Estimated by a model fitted to DFT

Fm3̄m HfB₁₂(110)/Fm3̄m RbI(110) stack | estimated r2SCAN+rVV10 (remark: this method failed a lab check: work of separation) | ideal work of separation: 0.94 J m-2
Tl(0001) on Ti-ended Ti2SnC(0001) (211 MAX structure) | estimated r2SCAN+rVV10 (remark: this method has passed no lab check, and failed one on pairs that react) | ideal work of separation: 2.32 J m-2
P63/mmc SrIn2P2(0001) on P63mc CdS(0001)A | estimated r2SCAN+rVV10 | ideal work of separation: 1.07 J m-2
P4₁2₁2 TeO₂(100)/P2₁2₁2₁ BaGeO₃(001) stack | estimated r2SCAN+rVV10 | ideal work of separation: 0.67 J m-2
Pm-3m ScAl3(110) on P63mc InN(11-20) | estimated r2SCAN+rVV10 (remark: this method failed a lab check: work of separation) | ideal work of separation: 2.44 J m-2
Fm3̄m NiSi₂(111)/I4mm BaSrTi₂O₆(100) [perovskite (110)] stack | estimated r2SCAN+rVV10 (remark: this method failed a lab check: work of separation) | ideal work of separation: 1.34 J m-2
F4̄3m AlP(110)/I4̄2d ZnGeAs₂(110) stack | estimated r2SCAN+rVV10 | ideal work of separation: 1.93 J m-2
Fm3̄m SnTe(111)/Fm3̄m Na₂S(111) stack | estimated r2SCAN+rVV10 | ideal work of separation: 0.42 J m-2
Fm3̄m Ir₂P(110)/I4mm Pb₂ZrTiO₆(110) [perovskite (100)] stack | estimated r2SCAN+rVV10 (remark: this method failed a lab check: work of separation) | ideal work of separation: 1.53 J m-2
Pnma Nb₂C(100)/Pm3̄n Mo₃Si(110) stack | estimated r2SCAN+rVV10 | ideal work of separation: 5.13 J m-2
Fm3̄m Ca(100)/I4̄2d CaGeN₂(001) stack | estimated r2SCAN+rVV10 (remark: this method failed a lab check: work of separation) | ideal work of separation: 2.47 J m-2
Fd3̄m Mg₂GeO₄(110)/C2/c LiTa₃O₈(110) stack | estimated r2SCAN+rVV10 | ideal work of separation: 0.89 J m-2
Pnma Co₂Si(001)/Cmcm Al₂TiO₅(010) stack | estimated r2SCAN+rVV10 (remark: this method failed a lab check: work of separation) | ideal work of separation: 1.3 J m-2
Pnma Nb₂C(100)/Pm3̄m Ni₃Ge(100) stack | estimated r2SCAN+rVV10 | ideal work of separation: 4.68 J m-2
Ru(0001)–RuO₂(100) interface | estimated r2SCAN+rVV10 (remark: this method has passed no lab check, and failed one on pairs that react) | ideal work of separation: 2.94 J m-2
Fm-3m ScSb(100) on Pm-3n Nb3Ge(100) | estimated r2SCAN+rVV10 | ideal work of separation: 1.93 J m-2